Surrogate-model predictions

1. hexagonal Tm(0001)/orthorhombic V6Si5(011) stack: ML-estimated r²SCAN+rVV10 ideal work of separation (W_sep) 3.4 J m-2
2. hexagonal HfB2(0001)/cubic TaC(100) stack: ML-estimated r²SCAN+rVV10 ideal work of separation (W_sep) 4.23 J m-2
3. orthorhombic CrB(010)/CaCu5-type YCo5(10-10) stack: ML-estimated r²SCAN+rVV10 ideal work of separation (W_sep) 4.68 J m-2
4. tetragonal PdHg(101)/monoclinic Hf2Te(001) stack: ML-estimated r²SCAN+rVV10 ideal work of separation (W_sep) 1.48 J m-2
5. hexagonal TaSi2(0001)/CsCl-type NdHg(111) stack: ML-estimated r²SCAN+rVV10 ideal work of separation (W_sep) 2.51 J m-2
6. Ta-terminated ε-TaN-structured TaN(0001) covered by Tl(0001): ML-estimated r²SCAN+rVV10 (remark: this method has passed no lab check, and failed one on pairs that react) separation work 2.8 J m-2
7. B2 HoRh(111)/cubic Cs2PbCl6(111) stack: ML-estimated r²SCAN+rVV10 (remark: this method failed a lab check: work of separation) ideal work of separation (W_sep) 1.95 J m-2
8. MAX-phase Zr2InN(10-10)/bcc Nb(110) stack: ML-estimated r²SCAN+rVV10 ideal work of separation (W_sep) 2.04 J m-2
9. tetragonal PrOI(001)/orthorhombic Sr2In2O5(100) stack: ML-estimated r²SCAN+rVV10 ideal work of separation (W_sep) 0.79 J m-2
10. TiSi2(111) [Fddd]/tetragonal Na2HgO2(001) stack: ML-estimated r²SCAN+rVV10 (remark: this method failed a lab check: work of separation) ideal work of separation (W_sep) 0.83 J m-2
11. B20 PdGa(100)/B2 ErMg(100) stack: ML-estimated r²SCAN+rVV10 ideal work of separation (W_sep) 2.98 J m-2
12. Al2SiO5(101) covered by Cr(110): ML-estimated r²SCAN+rVV10 (remark: this method failed a lab check: a work of adhesion's change between two substrates) separation work 1.63 J m-2